Estimated by a model fitted to DFT

Pm-3m Ni3Ge(111) on Fm-3m Rb2Se(111) was studied in ML-estimated r2SCAN+rVV10 (remark: this method failed a lab check: work of separation), where its W_sep equals 0.45 J m-2.
a film of rhombohedral nickel subsulfide (10-11) on antifluorite dirhodium phosphide (110) was studied in ML-estimated r2SCAN+rVV10, where its W_sep equals 1.83 J m-2.